Learned estimates of DFT results for real and hypothetical materials

Calculations on Cr3Re2OBr10 [I4/mmm] with ML-r2SCAN+rVV10 yield a largest spin moment within a sphere of 3.18 μB. Calculations on Ba2Pb2Mn3O10 [Cmce] with ML-r2SCAN+U yield a universal anisotropy index of 0.266.